formula  symmetry  functional  G [GPa]
GdTi3Ga4Ag4  #194  ML-r²SCAN  47.4